amorphous As7Ga13Se47Te33 was studied in an ML model of a learned potential, where its density (d) equals 4.92 g/cm3. monoclinic Gd3Ge2O6I5 in C2/m was studied in ML-DFT-r2SCAN, where its bulk modulus K equals 25.1 GPa. cubic nickel orthotitanate (100) in Fd-3m was studied in ML-r2SCAN+U, where its surface energy equals 1.51 J m-2. Within ML-DFT-r2SCAN, tetragonal K2ReO4 in I4/mmm is found to have a formation energy per atom of -1.90 eV atom⁻¹. the BeTe(110)–Au5Sn interface was studied in ML-r2SCAN with HSE06 band edges (remark: this method failed a lab check), where its electron injection barrier equals 1.83 eV. Within ML-DFT-r2SCAN, a solid solution of zinc in tungsten at a temperature of 400 K is found to have a grain boundary segregation free energy of -0.93 eV. Within ML-DFT-r2SCAN, tetragonal Ba3CuSnPd3Au14 (111) in I4/mmm is found to have a ΔE_ads(H2O) at the r²SCAN level of -0.74 eV. Within ML-DFT-r2SCAN, amorphous SiO2/HfO2 with an oxide layer of 75% Zr and 25% Li (remark: a learned potential made the glass; this method failed a lab check; the HfO2 is largely crystalline) is found to have a change in threshold voltage of -0.362 V.